SrSc2Bi2Te [P-3m1, No. 164] was studied in ML-r²SCAN+rVV10, where its bulk modulus K equals 52 GPa.